Calculated results with some random noise added

## β-Ga2O3 in C2/m, Ca-on-Ga substitution adjacent to one Sn atom in place of a host Ga atom
approximate HSE06 results
energy of the +1/0 transition below the conduction band bottom: 3.23 eV

## monoclinic HfO2, F atom at an interstitial site
approximate HSE06 results
remark: F_i(+1) can rearrange into a lower defect; the host may rearrange around F_i(0); F_i can rearrange into a lower defect
+1/0 charge-state transition energy above the VBM: 0.55 eV

## α-Al2O3, substitutional Ca on the Al site immediately neighbouring the N_O substitutional defect
approximate HSE06 results
E_B (neutral): 1 eV